A fitted model's guesses for real and hypothetical materials (not simulated directly):

[ML-DD-RSH-CAM] tetragonal ordered Mg0.5Hg0.5Se in P-4m2, Co interstitial (Co_{i}) (remark: further charges may be stable): ε(1+/0) − E_v = 2.09 eV
[ML-r2SCAN with HSE06 band edges] AlTi4Se4S4 in F-43m, Al on Ti's site (remark: further charges may be stable): ε(1+/0) − E_v = 0.44 eV
[ML-r2SCAN+rVV10 with HSE06 band edges] triclinic SnAu2K2S4 in P-1, substitutional Te impurity at the Sn site (TeSn) (remark: further charges may be stable): ε(1+/0) − E_v = 0.84 eV
[ML-r2SCAN with HSE06 band edges] SrSO4 in Cmcm, interstitial O (remark: further charges may be stable): ε(1+/0) − E_v = 1.31 eV
[ML-r2SCAN with HSE06 band edges] hexagonal gallium(III) phosphide (GaP) in P63mc, substitutional S impurity at the P site (SP) (remark: further charges may be stable): ε(1+/0) − E_v = 2.15 eV
[ML-DD-RSH-CAM] rhombohedral magnesium cyanamide (MgCN2) in R-3m, N vacancy (VN) (remark: further charges may be stable): ε(1+/0) − E_v = 5.15 eV
[ML-r2SCAN+rVV10 with HSE06 band edges] orthorhombic Rb4Cs2C9S12 in Pnma, substitutional Zn impurity at the S site (ZnS) (remark: further charges may be stable): ε(1+/0) − E_v = 1.38 eV
[ML-r2SCAN+rVV10 with HSE06 band edges] Cs9SrBeIn6Sn2As13 in P1, Be vacancy (remark: further charges may be stable): ε(1+/0) − E_v = 0.22 eV
[ML-hybrid DFT (HSE06)] Be3P2 in P-3m1, In on Be's site (remark: further charges may be stable): ε(1+/0) − E_v = 1.14 eV
[ML-hybrid DFT (HSE06)] Mg2CdTe3 in Cc, Cd on Te's site (remark: further charges may be stable): ε(1+/0) − E_v = 1.43 eV
[ML-r2SCAN+rVV10 with HSE06 band edges] In2AsP in R3m, Cr on As's site (remark: further charges may be stable): ε(1+/0) − E_v = 0.18 eV
[ML-r2SCAN+rVV10 with HSE06 band edges] Ag2HgSnTe3S in Cm, La on Hg's site (remark: further charges may be stable): ε(1+/0) − E_v = 0.51 eV
[ML-DD-RSH-CAM] monoclinic VRb3O3S in P21/m, substitutional Ni impurity at the vanadium site (Ni_{V}) (remark: further charges may be stable): ε(1+/0) − E_v = 1.56 eV
[ML-hybrid DFT (HSE06)] monoclinic MoErO4Cl in C2/m, substitutional F impurity at the O site (FO) (remark: further charges may be stable; 4f levels left out): ε(1+/0) − E_v = 2.53 eV
[ML-hybrid DFT (HSE06)] orthorhombic HgBaCsF6 in Imma, substitutional La impurity at the Ba site (LaBa) (remark: further charges may be stable): ε(1+/0) − E_v = 2.16 eV
[ML-r2SCAN with HSE06 band edges] rhombohedral U3ThMnN8 in R3m, substitutional Eu impurity at the Mn site (EuMn) (remark: further charges may be stable): ε(1+/0) − E_v = 1.11 eV
[ML-hybrid DFT (HSE06)] rhombohedral TlO2F7 in R-3c, substitutional Cl impurity at the F site (ClF) (remark: further charges may be stable): ε(1+/0) − E_v = 1.18 eV
[ML-hybrid DFT (HSE06)] AgCuAl2O4 in P-6m2, interstitial Li (remark: further charges may be stable): ε(1+/0) − E_v = 2.25 eV
[ML-r2SCAN with HSE06 band edges] monoclinic CdGeAsP in Cc, substitutional Ga impurity at the Ge site (GaGe) (remark: further charges may be stable): ε(1+/0) − E_v = 0.01 eV
[ML-DD-RSH-CAM] rhombohedral CuVTlLiS4 in R3m, substitutional Sb impurity at the S site (Sb_{S}) (remark: further charges may be stable): ε(1+/0) − E_v = 0.81 eV
[ML-hybrid DFT (HSE06)] Cd3S2O in Cc, S on Cd's site (remark: further charges may be stable): ε(1+/0) − E_v = 0.91 eV
[ML-hybrid DFT (HSE06)] orthorhombic Ru2Ge3, substitutional vanadium impurity at the Ge site (remark: further charges may be stable): ε(1+/0) − E_v = 0.11 eV
[ML-r2SCAN+rVV10 with HSE06 band edges] monoclinic GaZnAgTe3 in Cm, substitutional vanadium impurity at the Zn site (remark: further charges may be stable): ε(1+/0) − E_v = 0.27 eV
[ML-hybrid DFT (HSE06)] orthorhombic copper(I) dicyanamide (CuC2N3) in Cmcm, N vacancy (VN) (remark: further charges may be stable): ε(1+/0) − E_v = 1.80 eV